# Machine-learning estimates for possibly hypothetical materials (not simulated directly)

ML-r²SCAN predicts that HfRh/Ga2AsSb(110) has an areal energy density of the interface of 0.28 J/m².
ML-r²SCAN predicts that La2MgSn2 [No. 127] has a bulk elastic modulus of 56 GPa.